Estimates, from a fitted model

Table. ML-estimated polycrystalline Young's modulus [GPa].
C1 Hf1 N4 Nb4 | 426